Surrogate-model predictions

Calculations on Nb(110) on OsO2(110) (rutile structure) with ML-estimated r2SCAN+rVV10 (remark: this method has passed no lab check, and failed one on pairs that react) yield an interfacial work of separation of 4.31 J m⁻².
Calculations on I4/mmm tungsten disilicide (101) on P$\bar{4}$2$_{1}$m barium tritelluride (100) with ML-estimated r2SCAN+rVV10 (remark: this method failed a lab check: work of separation) yield an interfacial work of separation of 1.16 J m⁻².
With ML-estimated r2SCAN+rVV10, we obtain for Pm-3m LaPb3(100) on Fm-3m Ag(111) an interfacial work of separation of 1.6 J m⁻².
Calculations on P6$_{3}$/mmc lutetium(0001) on Fd$\bar{3}$m HfMo$_{2}$(111) with ML-estimated r2SCAN+rVV10 yield an interfacial work of separation of 4 J m⁻².
With ML-estimated r2SCAN+rVV10, we obtain for Pm$\bar{3}$m ZrRh$_{3}$(100) on Pnnm iron diphosphide (010) (remark: this method failed a lab check: work of separation) an interfacial work of separation of 3.91 J m⁻².
With ML-estimated r2SCAN+rVV10, we obtain for Pm-3n V3Si(100) on P21/c TaON(11-1) (remark: this method failed a lab check: work of separation) an interfacial work of separation of 2.62 J m⁻².
Calculations on Pnma cobalt monoboride (001) on Fm$\bar{3}$m LaMg$_{3}$(111) with ML-estimated r2SCAN+rVV10 yield an interfacial work of separation of 3.18 J m⁻².
With ML-estimated r2SCAN+rVV10, we obtain for P4/mmm platinum manganese (101) on I4/mmm hafnium dihydride (112) an interfacial work of separation of 2.86 J m⁻².